Approximate values from a learned model for known or invented materials

With ML-HSE06+SOC, we obtain for the Al0.5Ga0.5As0.9375P0.0625/In0.6875Ga0.3125As0.3125P0.6875 heterojunction grown on InAs(001) (remark: this method failed a lab check) a ΔEv (Al0.5Ga0.5As0.9375P0.0625 relative to In0.6875Ga0.3125As0.3125P0.6875) of 0.11 eV.
With ML-HSE06+SOC, we obtain for the InxGa1−xAs (x = 0.125)/In0.625Al0.3125Ga0.0625As0.6875P0.3125 heterojunction grown on InP(001) (remark: this method failed a lab check) a ΔEv (In0.125Ga0.875As relative to In0.625Al0.3125Ga0.0625As0.6875P0.3125) of 0.40 eV.
Calculations on Si0.03125Ge0.96875/Si0.65625Ge0.34375 on Si0.03125Ge0.96875(001) with ML-HSE06+SOC (remark: this method failed a lab check) yield a ΔEv (Si0.03125Ge0.96875 relative to Si0.65625Ge0.34375) of 0.35 eV.
Calculations on the InxGa1−xAs (x = 0.625)/InxGa1−xAs (x = 0.6875) heterojunction grown on InP(001) with ML-HSE06+SOC (remark: this method failed a lab check) yield a ΔEv (In0.625Ga0.375As relative to In0.6875Ga0.3125As) of -0.02 eV.
With ML-HSE06+SOC, we obtain for the InP/Al0.625Ga0.375As0.3125P0.6875 heterojunction grown on Zn0.125Cd0.875Se(001) (remark: this method failed a lab check) a ΔEv (InP relative to Al0.625Ga0.375As0.3125P0.6875) of -0.16 eV.
Calculations on the AlxGa1−xAs (x = 0.3125)/ZnxMg1−xS (x = 0.125) heterojunction grown on Ge(110) with ML-HSE06+SOC (remark: this method failed a lab check) yield a ΔEv (Al0.3125Ga0.6875As relative to Zn0.125Mg0.875S) of 2.37 eV.
With ML-HSE06+SOC, we obtain for AlAs0.4375P0.5625/GaAs0.5P0.5 on InAs(110) (remark: this method failed a lab check) a ΔEv (AlAs0.4375P0.5625 relative to GaAs0.5P0.5) of -0.50 eV.
Calculations on the InxGa1−xAs (x = 0.9375)/InxAl1−xAs (x = 0.375) heterojunction grown on GaAs(001) with ML-HSE06+SOC (remark: this method failed a lab check) yield a ΔEv (In0.9375Ga0.0625As relative to In0.375Al0.625As) of 0.50 eV.
With ML-HSE06+SOC, we obtain for the Cd0.0625Mg0.9375Se0.9375Te0.0625/ZnTe heterojunction grown on InP(110) (remark: this method failed a lab check) a ΔEv (Cd0.0625Mg0.9375Se0.9375Te0.0625 relative to ZnTe) of -1.60 eV.
With ML-HSE06+SOC, we obtain for the InxGa1−xAs (x = 0.875)/AlAs1−xSbx (x = 0.625) heterojunction grown on GaAs(001) (remark: this method failed a lab check) a ΔEv (In0.875Ga0.125As relative to AlAs0.375Sb0.625) of -0.09 eV.
Calculations on the In0.5625Al0.4375As0.5Sb0.5/In0.75Al0.25As0.75Sb0.25 heterojunction grown on GaSb(001) with ML-HSE06+SOC (remark: this method failed a lab check) yield a ΔEv (In0.5625Al0.4375As0.5Sb0.5 relative to In0.75Al0.25As0.75Sb0.25) of 0.05 eV.
With ML-HSE06+SOC, we obtain for the In0.5Ga0.5As0.5Sb0.5/GaAs1−xSbx (x = 0.9375) heterojunction grown on In0.5Al0.5As(001) (remark: this method failed a lab check) a ΔEv (In0.5Ga0.5As0.5Sb0.5 relative to GaAs0.0625Sb0.9375) of -0.25 eV.
With ML-HSE06+SOC, we obtain for the Ge1−xSnx (x = 0.09375)/InxAl1−xP (x = 0.1875) heterojunction grown on InP(001) (remark: this method failed a lab check) a ΔEv (Ge0.90625Sn0.09375 relative to In0.1875Al0.8125P) of 1.26 eV.
Calculations on the GaSb/In0.25Al0.75As0.1875Sb0.8125 heterojunction grown on InP(001) with ML-HSE06+SOC (remark: this method failed a lab check) yield a ΔEv (GaSb relative to In0.25Al0.75As0.1875Sb0.8125) of 0.41 eV.
Calculations on the InxGa1−xAs (x = 0.375)/In0.25Al0.75As0.25P0.75 heterojunction grown on InP(001) with ML-HSE06+SOC (remark: this method failed a lab check) yield a ΔEv (In0.375Ga0.625As relative to In0.25Al0.75As0.25P0.75) of 0.51 eV.
With ML-HSE06+SOC, we obtain for InP/In0.875Ga0.125As0.0625P0.9375 on InP(110) (remark: this method failed a lab check) a ΔEv (InP relative to In0.875Ga0.125As0.0625P0.9375) of -0.06 eV.
With ML-HSE06+SOC, we obtain for AlAs0.1875Sb0.8125/Al0.125Ga0.875As0.1875Sb0.8125 on GaAs0.25Sb0.75(001) (remark: this method failed a lab check) a ΔEv (AlAs0.1875Sb0.8125 relative to Al0.125Ga0.875As0.1875Sb0.8125) of -0.38 eV.
Calculations on the CdTe/InP heterojunction grown on CdTe(001) with ML-HSE06+SOC (remark: this method failed a lab check) yield a ΔEv (CdTe relative to InP) of -0.13 eV.
With ML-HSE06+SOC, we obtain for the In0.5Al0.5As0.375P0.625/Hg0.375Zn0.5Cd0.125S heterojunction grown on AlAs0.4375P0.5625(001) (remark: this method failed a lab check) a ΔEv (In0.5Al0.5As0.375P0.625 relative to Hg0.375Zn0.5Cd0.125S) of 0.71 eV.
Calculations on the In0.5625Al0.4375As0.0625P0.9375/Si heterojunction grown on In0.8125Ga0.1875As(001) with ML-HSE06+SOC (remark: this method failed a lab check) yield a ΔEv (In0.5625Al0.4375As0.0625P0.9375 relative to Si) of -0.51 eV.
Calculations on the GaAs/AlxGa1−xAs (x = 0.375) heterojunction grown on Ge(001) with ML-HSE06+SOC (remark: this method failed a lab check) yield a ΔEv (GaAs relative to Al0.375Ga0.625As) of 0.21 eV.
Calculations on the In0.625Ga0.375As0.5625P0.4375/InP heterojunction grown on InP(001) with ML-HSE06+SOC (remark: this method failed a lab check) yield a ΔEv (In0.625Ga0.375As0.5625P0.4375 relative to InP) of 0.30 eV.
With ML-HSE06+SOC, we obtain for the InP/In0.375Ga0.625As0.375Sb0.625 heterojunction grown on Al0.25Ga0.75Sb(001) (remark: this method failed a lab check) a ΔEv (InP relative to In0.375Ga0.625As0.375Sb0.625) of -0.66 eV.
Calculations on the In0.875Ga0.125As0.4375Sb0.5625/In0.5Al0.0625Ga0.4375As0.3125P0.6875 heterojunction grown on AlAs0.25P0.75(001) with ML-HSE06+SOC (remark: this method failed a lab check) yield a ΔEv (In0.875Ga0.125As0.4375Sb0.5625 relative to In0.5Al0.0625Ga0.4375As0.3125P0.6875) of 1.28 eV.